Estimated by a model fitted to DFT

| compound | functional | remark | interface separation energy [J/m^2] |
|---|---|---|---|
| Fd-3m ZrMo2(110) on Fm-3m Be2C(111) | ML-estimated r2SCAN+rVV10 | this method failed a lab check: work of separation | 2.4 |
| Fm-3m Al (100) grown on Pm-3m VTc (110) | ML-estimated r2SCAN+rVV10 | - | 4.3 |
| I-42m V3S (110) grown on Im-3m Mo (100) | ML-estimated r2SCAN+rVV10 | - | 5.3 |
| Cmcm CaAg (001) grown on Cmcm ZrGe2 (010) | ML-estimated r2SCAN+rVV10 | - | 2.3 |
| Pm-3m YMg (111) grown on Fm-3m ScAs (100) | ML-estimated r2SCAN+rVV10 | - | 1.4 |
| P3121 Te (10-10) grown on F-43m SiC (110) | ML-estimated r2SCAN+rVV10 | - | 1.3 |
| P21/m PbTi3O7 (001) grown on I4/mmm Dy2O2Te (101) | ML-estimated r2SCAN+rVV10 | - | 1.8 |
| Fm-3m Rb2S (110) grown on P-4m2 Si3Ge (112) [diamond structure (110)] | ML-estimated r2SCAN+rVV10 | - | 1 |
| P63/mmc AlTi4N3 (0001) grown on P6222 NbGe2 (10-10) | ML-estimated r2SCAN+rVV10 | - | 4 |
| Im-3m Ir3Ge7(110) on Fm-3m KI(110) | ML-estimated r2SCAN+rVV10 | this method failed a lab check: work of separation | 0.5 |
| P4/nmm CuMnAs (001) grown on Pm-3m CsPbBr3 (100) | ML-estimated r2SCAN+rVV10 | this method failed a lab check: work of separation | 0.9 |
| Fm-3m Pd (110) grown on I4/mmm Dy2O2Te (103) | ML-estimated r2SCAN+rVV10 | this method failed a lab check: work of separation | 1.8 |